# A fitted model's guesses for materials that may not exist

## Al(111) on Ti-ended CaTiO3(010) (orthorhombic perovskite structure)
ML-r²SCAN+rVV10 results
remark: this method failed a lab check
interfacial work of separation: 1.29 J/m^2

## NbB (010)–Ag (111) interface
ML-r²SCAN+rVV10 results
remark: this method failed a lab check
interfacial work of separation: 2.79 J/m^2

## CoAl(110) on Ti-ended PbTiO3(100) (tetragonal perovskite structure)
ML-r²SCAN+rVV10 results
remark: this method failed a lab check
interfacial work of separation: 1.51 J/m^2

## Sc₂Si₂O₇ (111)–Cu₃Au (111) interface
ML-r²SCAN+rVV10 results
remark: this method failed a lab check
interfacial work of separation: 0.72 J/m^2

## ZrC (001)–Zn (0001) interface
ML-r²SCAN+rVV10 results
remark: this method failed a lab check
interfacial work of separation: 1.71 J/m^2

## ZrSi (111)–NiAl (110) interface
ML-r²SCAN+rVV10 results
remark: this method failed a lab check
interfacial work of separation: 2.78 J/m^2

## CoSi (001)–Ni (001) interface
ML-r²SCAN+rVV10 results
remark: this method failed a lab check
interfacial work of separation: 4.30 J/m^2

## YTaO₄ (1̄11)–Pb (111) interface
ML-r²SCAN+rVV10 results
remark: this method failed a lab check
interfacial work of separation: 0.38 J/m^2

## CaCO₃ (101̄4)–Nb (110) interface
ML-r²SCAN+rVV10 results
remark: this method failed a lab check
interfacial work of separation: 0.89 J/m^2

## NbB (111)–Na (110) interface
ML-r²SCAN+rVV10 results
remark: this method failed a lab check
interfacial work of separation: 1.30 J/m^2

## TaB (111)–CoAl (110) interface
ML-r²SCAN+rVV10 results
remark: this method failed a lab check
interfacial work of separation: 4.26 J/m^2

## corundum-type In₂O₃ (112̄0)–Ga (010) interface
ML-r²SCAN+rVV10 results
remark: this method failed a lab check
interfacial work of separation: 1.57 J/m^2

## PtSi (011)–Fe (110) interface
ML-r²SCAN+rVV10 results
remark: this method failed a lab check
interfacial work of separation: 3.49 J/m^2

## Pd-terminated PdCoO₂ (0001)–NiAl (110) interface
ML-r²SCAN+rVV10 results
remark: this method failed a lab check
interfacial work of separation: 4.77 J/m^2

## Hf-terminated HfB₂ (0001)–Os (0001) interface
ML-r²SCAN+rVV10 results
remark: this method failed a lab check
interfacial work of separation: 5.93 J/m^2

## Ca-terminated CaTiO₃ (010)–Cu (001) interface
ML-r²SCAN+rVV10 results
remark: this method failed a lab check
interfacial work of separation: 0.98 J/m^2

## Ta₃N₅ (110)–NiAl (110) interface
ML-r²SCAN+rVV10 results
remark: this method failed a lab check
interfacial work of separation: 1.50 J/m^2

## Pb(001) on CaWO4(112) (scheelite structure)
ML-r²SCAN+rVV10 results
remark: this method failed a lab check
interfacial work of separation: 0.33 J/m^2

## MoSi₂ (101)–Pd (111) interface
ML-r²SCAN+rVV10 results
remark: this method failed a lab check
interfacial work of separation: 4.34 J/m^2

## Na(110) on KCl(001) (rock salt structure)
ML-r²SCAN+rVV10 results
remark: this method failed a lab check
interfacial work of separation: 0.19 J/m^2

## TiC (110)–Ba (110) interface
ML-r²SCAN+rVV10 results
remark: this method failed a lab check
interfacial work of separation: 2.35 J/m^2

## Sb₂O₃ (100)–NiAl (110) interface
ML-r²SCAN+rVV10 results
remark: this method failed a lab check
interfacial work of separation: 0.40 J/m^2

## LiF (001)–Li (110) interface
ML-r²SCAN+rVV10 results
remark: this method failed a lab check
interfacial work of separation: 0.22 J/m^2

## TiSi (210)–Li (110) interface
ML-r²SCAN+rVV10 results
remark: this method failed a lab check
interfacial work of separation: 1.76 J/m^2

## WO₃ (1̄01)–W (110) interface
ML-r²SCAN+rVV10 results
remark: this method failed a lab check
interfacial work of separation: 1.60 J/m^2

## Ta₂O₅ (110)–Sr (001) interface
ML-r²SCAN+rVV10 results
remark: this method failed a lab check
interfacial work of separation: 1.80 J/m^2

## Os(0001) on NbB(111) (CrB structure)
ML-r²SCAN+rVV10 results
remark: this method failed a lab check
interfacial work of separation: 5.25 J/m^2

## Au(001) on TiSi-ended Ti5Si3(10−11) (Mn5Si3 structure)
ML-r²SCAN+rVV10 results
remark: this method failed a lab check
interfacial work of separation: 3.24 J/m^2

## Mo₂C (111)–Ni (001) interface
ML-r²SCAN+rVV10 results
remark: this method failed a lab check
interfacial work of separation: 4.08 J/m^2

## CoSi (110)–Ru (0001) interface
ML-r²SCAN+rVV10 results
remark: this method failed a lab check
interfacial work of separation: 4.27 J/m^2

## TiN (110)–In (101) interface
ML-r²SCAN+rVV10 results
remark: this method failed a lab check
interfacial work of separation: 1.99 J/m^2

## Cu(001) on Ta3N5(110) (pseudobrookite structure)
ML-r²SCAN+rVV10 results
remark: this method failed a lab check
interfacial work of separation: 1.62 J/m^2